formula; space group; system; method; remark; result
glassy Zr0.77La0.23OxNy (N/(N+O) = 0.11); -; -; ML-r²SCAN+rVV10; a learned potential made the glass; formation energy -3.46 eV/atom
ZrZnO3/4H-SiC heterojunction; -; -; ML-r²SCAN with hybrid band edges; "a learned potential made the glass; this method failed a lab check"; electron barrier -0.15 eV
MnRhSb; P-62m; -; ML-r2SCAN meta-GGA; -; formation energy -0.39 eV per atom
YCuPtP2; P3m1; -; ML-r2SCAN meta-GGA; -; shear modulus 41.3 GPa
TiBeGe6Te4Se5; R-3c; -; ML-r²SCAN+rVV10; -; mean electron effective mass 1.54 electron masses
Ti4FeZn3; P4/mmm; (001) surface; ML-r2SCAN meta-GGA; -; work function 4.08 eV
glassy Al2O3-ZnO-In2O3 (35.9 mol% Al2O3 and 20.3 mol% In2O3, balance ZnO); -; -; ML-r²SCAN+rVV10; a learned potential made the glass; Young's modulus 116 GPa
SrAg6O8; Pm; -; ML-r2SCAN meta-GGA; -; shear modulus 20.9 GPa
NiAl(110) on top of rock salt-type BaO(110); -; -; ML-r²SCAN+rVV10; this method failed a lab check; work of separation 1.39 J/m²
Ca2Mg2Sb2O; Pm; neutral Ca vacancy, Ca-rich growth conditions; ML-r2SCAN meta-GGA; -; formation energy 4.13 eV
(10-10)-oriented CaCdSe2 surface; P63/mmc; -; ML-r2SCAN meta-GGA; -; surface energy 0.47 J/m²
AuFeIr; P-6m2; -; ML-r2SCAN meta-GGA; -; formation energy 0.07 eV per atom
amorphous Ge37Sb8Te55; -; -; ML-r²SCAN+rVV10; a learned potential made the glass; formation energy 0.06 eV/atom
glassy Si0.53Y0.35Ta0.12OxNy (N/(N+O) = 0.12); -; -; ML-HSE06 hybrid DFT; a learned potential made the glass; predicted gap with tail states 4.56 eV
(100)-oriented EuSe surface; Fm-3m; -; ML-r²SCAN+rVV10; -; work function 2.53 eV
AgIn2PSe2; I-4m2; Ti atom occupying an Ag lattice site; ML-r²SCAN+rVV10 with HSE06 band edges; further charges may be stable; transition level above valence band (+1/0) 0.85 eV
amorphous Al62In20Hf18 oxynitride with 11% N; -; -; ML-r²SCAN+rVV10; a learned potential made the glass; Young's modulus 146 GPa
NaBa2CuO4; P4/mmm; neutral O vacancy, O-rich growth conditions; ML-r2SCAN meta-GGA; -; formation energy 1.59 eV
Co2FeIn; P4/mmm; -; ML-r2SCAN meta-GGA; -; bulk modulus 157 GPa
Hf0.9Al0.1O1.19N0.51/3C-SiC heterojunction; -; -; ML-r²SCAN with hybrid band edges; "a learned potential made the glass; this method failed a lab check"; electron barrier 1.79 eV
(21-30)-oriented wurtzite NiO surface; -; from the bulk band edges; ML-r2SCAN meta-GGA; -; ionization potential 5.31 eV
RuAs2O6; P42/mnm; -; ML-r2SCAN meta-GGA; -; bulk modulus 226 GPa
β-AlGaO3/β-(Al0.375Ga0.625)2O3 heterojunction on a (001) β-Al1.5Ga0.5O3 substrate; -; -; an ML model of a dielectric-dependent hybrid with spin–orbit coupling; this method failed a lab check; hole barrier from the first layer into the second -0.06 eV
ML phosphorene contacted by Pt(110); -; -; ML-r²SCAN+rVV10 with HSE06 band edges; this method failed a lab check; electron barrier 0.42 eV